These calculated values have been blurred a little, so none is exact

crystal & symmetry & case & method & result \\
\hline
polar orthorhombic HfO2 & - & Si on Hf's site next to Ta on Hf's site & approximate HSE06 & +1/-1 charge-state transition energy above the VBM 5.27 eV \\
4H-SiC & P63mc & substitutional Ge on the Si sublattice paired with a C vacancy & approximate HSE06 & transition level above valence band (-1/-2) 3.09 eV \\
β-Ga2O3 & - & In substituting for Ga directly beside Li occupying one Ga site & approximate HSE06 & 0/-1 charge-state transition energy above the VBM 1.03 eV \\
alpha-Al2O3 & R-3c & Ti_Al substitution beside Ge in place of one Al atom & approximate HSE06 & transition level above valence band (+1/-1) 5.23 eV \\
wurtzite AlN & - & interstitial hydrogen beside a missing aluminum atom & approximate HSE06 & thermodynamic charge transition level (-1/-2) from the valence band 2.19 eV \\
C-type Y2O3 & - & complex of substitutional Si on the Y site and a single N atom replacing O at nearest-neighbour separation & approximate HSE06 & transition level above valence band (+2/+1) 1.25 eV \\